Surrogate-model predictions

1. rhombohedral YOF (R-3m, rhombohedral), Fe_{i} diffusion, neutral: surrogate r2SCAN meta-GGA migration barrier 1.65 eV
2. C (Fd-3m), Mg migration by the interstitial mechanism, diamond-cubic, charge 0: surrogate r2SCAN meta-GGA migration barrier 2.01 eV
3. HfZrO4 (Pc), B on Hf's site next to Mn on Hf's site, an ordered alloy: ML-predicted HSE06 hybrid DFT (remark: shallow levels aren't counted) transition level above valence band (+2/+1) 0.73 eV
4. m-ZrO2, Sn_{Zr}–H_{i} pair: ML-HSE06 hybrid DFT (remark: shallow levels aren't counted) transition level above valence band (+1/-1) 3.82 eV
5. zinc-blende ZnS (F-43m, cubic), vacancy-assisted diffusion of substitutional As on S sites, +3 charge state: estimated r2SCAN meta-GGA migration barrier 1.72 eV
6. aluminum arsenide AlAs, Hf_{Al}–S_{As} pair: ML-estimated HSE06 hybrid DFT binding energy (positive if they attract) (Hf_Al(+1) + S_As(+1) → Hf_Al–S_As(+2)) -0.33 eV
7. Si, N_{Si}–Si_{i} pair: surrogate HSE06 hybrid DFT (remark: shallow levels aren't counted) transition level below conduction band (+1/-1) 0.48 eV
8. 4H-SiC, Fe_{C}–Mg_{C} pair: ML-HSE06 hybrid DFT (remark: shallow levels aren't counted) transition level above valence band (+3/+2) 0.08 eV
9. diamond-cubic Ge (Fd-3m), interstitial Be next to interstitial O: ML-predicted HSE06 hybrid DFT binding energy (positive if they attract) (Fermi level at mid-gap) 0.65 eV
10. cubic In2O3, Mg_{In}–Be_{i} pair: ML-predicted HSE06 hybrid DFT binding energy (positive if they attract) (between neutral defects) 3.14 eV
11. 2H-WS2 (P6_3/mmc, hexagonal), Lu_{W}–C_{i} pair: ML-estimated HSE06 hybrid DFT binding energy (positive if they attract) (Fermi level at the valence band's top) 1.44 eV
12. zinc selenide ZnSe, As_{i} diffusion, +3 charge state: estimated r2SCAN meta-GGA migration barrier 1.03 eV
13. gallium antimonide GaSb, Ar_{i} diffusion, neutral: ML-r2SCAN meta-GGA migration barrier 0.97 eV
14. cubic CaF2, Ga_{Ca}–In_{Ca} pair: ML-estimated HSE06 hybrid DFT binding energy (positive if they attract) (Ga_Ca(+1) + In_Ca(+1) → Ga_Ca–In_Ca(+2)) -0.17 eV
15. wurtzite AlN (P63mc), As on Al's site next to K on Al's site: estimated HSE06 hybrid DFT binding energy (positive if they attract) (between neutral defects) 5.24 eV
16. gallium arsenide GaAs, Mg_{Ga}–Cu_{i} pair: estimated HSE06 hybrid DFT binding energy (positive if they attract) (between neutral defects) 1.85 eV
17. HfO2 (Pca21), W on Hf's site next to interstitial Ni: estimated HSE06 hybrid DFT (remark: shallow levels aren't counted) transition level above valence band (+4/+3) 1.99 eV
18. indium gallium zinc oxide InGaZnO4 (P2/m, monoclinic), Be_{In}–W_{Zn} pair, an ordered alloy: surrogate HSE06 hybrid DFT (remark: shallow levels aren't counted) transition level above valence band (+3/+2) 1.9 eV
19. hcp Ti (P6_3/mmc, hexagonal), vacancy-assisted diffusion of substitutional O on Ti sites: ML-predicted r2SCAN meta-GGA migration barrier 1.22 eV
20. 2H-MoS2 (P63/mmc), Al on Mo's site next to Cl on S's site: ML-HSE06 hybrid DFT binding energy (positive if they attract) (Al_Mo(-1) + Cl_S(+1) → Al_Mo–Cl_S(0)) 1.02 eV
21. rutile SnO2 (P4_2/mnm, tetragonal), N_{O}–Si_{Sn} pair: surrogate HSE06 hybrid DFT (remark: shallow levels aren't counted) transition level above valence band (+5/+4) 0.52 eV
22. wurtzite ZnO (P63mc), Ni on Zn's site next to a vacancy of Zn: surrogate HSE06 hybrid DFT (remark: shallow levels aren't counted) transition level above valence band (+2/+1) 0.14 eV
23. α-Al2O3 (R-3c, rhombohedral), Cl_{O}–Na_{Al} pair: ML-predicted HSE06 hybrid DFT (remark: shallow levels aren't counted) transition level below conduction band (0/-1) 6.76 eV
24. wurtzite GaN (P63mc), Na on Ga's site next to interstitial N: ML-HSE06 hybrid DFT binding energy (positive if they attract) (Fermi level at mid-gap) 1.83 eV